These calculated values have been blurred a little, so none is exact

| formula | space group | case | functional | remark | result |
|---|---|---|---|---|---|
| TiO2 | I41/amd | La migration by the vacancy mechanism, anatase, on Ti's site, paired with a vacancy of Ti, charge -5 | approximate hybrid DFT (HSE06) | - | migration barrier (along [1 0 0]) 1.68 eV |
| HfZrO4 | Pc | Ti migration by the interstitial mechanism, ordered ferroelectric, charge +2, unpaired electrons: 2 | approximate DFT (r2SCAN) | r2SCAN's barrier changed by +0.37 eV from the smaller supercell to the larger, so it may not be converged in the cell's size; If the spin changes on the way, to 0 unpaired electrons, the barrier in r2SCAN could be as low as 2.49 eV; If the spin changes on the way, to 0 unpaired electrons, the barrier in HSE06 could be as low as 2.69 eV | migration barrier (along [1 0 0]) 3.03 eV |
| diamond-cubic carbon | - | interstitial sulfur (S_i) diffusion, neutral | approximate DFT (r2SCAN) | - | migration barrier (in all three dimensions) 4.04 eV |
| GaAs | F-43m | Mg migration by the interstitial mechanism, zinc-blende, charge +2 | approximate DFT (r2SCAN) | - | migration barrier (in all three dimensions) 0.82 eV |
| fluorite-type calcium fluoride | - | interstitial silver (Ag_i) diffusion, neutral, unpaired electrons: 1 | approximate hybrid DFT (HSE06) | - | migration barrier (in all three dimensions) 1.07 eV |
| diamond-cubic germanium | - | V_Ge-mediated Si_Ge diffusion, -2 charge state, unpaired electrons: 2 | approximate DFT (r2SCAN) | The lowest form has the vacancy as far from the guest as the definition allows, so they may repel, and be kept together only by the definition; At the lowest form or the saddle a carrier is only weakly bound, and spreads over much of the supercell; If the spin changes on the way, to 0 unpaired electrons, the barrier in r2SCAN could be as low as 0.39 eV; If the spin changes on the way, to 0 unpaired electrons, the barrier in HSE06 could be as low as 0.41 eV | migration barrier (in all three dimensions) 0.31 eV |
| zinc-blende ZnSe | - | interstitial chromium (Cr_i) diffusion, +1 charge state, unpaired electrons: 5 | approximate hybrid DFT (HSE06) | - | migration barrier (in all three dimensions) 0.02 eV |
| β-silicon nitride | - | V_N-mediated As_N diffusion, +1 charge state | approximate DFT (r2SCAN) | - | migration barrier (along [0 0 1]) 4.93 eV |
| zircon-type hafnium orthosilicate | - | interstitial lanthanum (La_i) diffusion, +3 charge state | approximate hybrid DFT (HSE06) | - | migration barrier (along [0 0 1]) 2.01 eV |
| C54 titanium disilicide | - | V_Ti-mediated Al_Ti diffusion | approximate DFT (r2SCAN) | - | migration barrier (within the (0 0 1) plane) 3.41 eV |
| fcc copper | - | vacancy-mediated vanadium diffusion on the copper sublattice | approximate DFT (r2SCAN) | - | migration barrier (in all three dimensions) 0.8 eV |
| zinc-blende gallium(III) phosphide | - | interstitial platinum (Pt_i) diffusion, neutral | approximate DFT (r2SCAN) | - | migration barrier (in all three dimensions) 0.72 eV |